Estimates, from a fitted model

For each compound: ML-estimated phononic thermal conductivity [W/(m K)]; ML-estimated shear modulus [GPa]; ML-estimated volume per atom V₀ [Å³]
C₆Ca₅Sn₂ is 5.0 32 18.63
As₂CeLi is 2.8 37 21.4
S₀.₁₆₂Ta₀.₆₄₈CoSb is 2.8 74 17.66